Machine-learning estimates, not calculations

According to ML-predicted r2SCAN+rVV10, the Pb(111)/rock salt-type LiF(110) interface (remark: this method failed a lab check: a work of adhesion's change between two substrates) has a work of separation W$_{sep}$ of 0.31 J m⁻².
According to ML-predicted r2SCAN+rVV10, P63/mmc Ti2AlC(0001) on Cmce Ba5Sb4(201) (remark: this method failed a lab check: work of separation) has a work of separation W$_{sep}$ of 1.9 J m⁻².
According to ML-predicted r2SCAN+rVV10, the Ir(001)/caesium chloride-type RuSi(110) interface (remark: this method has passed no lab check, and failed one on pairs that react) has a work of separation W$_{sep}$ of 4.71 J m⁻².
According to ML-predicted r2SCAN+rVV10, R-3m CuInO2(01-12) on R-3m B6P(0001) has a work of separation W$_{sep}$ of 3.04 J m⁻².
According to ML-predicted r2SCAN+rVV10, Pd(111) deposited on Nb$_{3}$Sn(110) has a work of separation W$_{sep}$ of 5.41 J m⁻².
At the ML-predicted r2SCAN+rVV10 level, P4/mmm CoPt(100) on Pnma SrZnO2(001) (remark: this method failed a lab check: work of separation) shows a work of separation W$_{sep}$ of 1.64 J m⁻².
According to ML-predicted r2SCAN+rVV10, Pm-3m SmRh(111) on P-31c Ti6O(0001) has a work of separation W$_{sep}$ of 4.05 J m⁻².
At the ML-predicted r2SCAN+rVV10 level, P6/mmm ZrB2(10-11) on Fm-3m NiO(100) (remark: this method failed a lab check: work of separation) shows a work of separation W$_{sep}$ of 1.9 J m⁻².